| crystal | space group | theory | direct optical absorption coefficient α at λ = 589 nm [per μm] |
|---|---|---|---|
| rhombohedral RbTl(BH4)2 | R-3m, rhombohedral | ML-r²SCAN shifted to the HSE06 gap with spin–orbit coupling | 0 |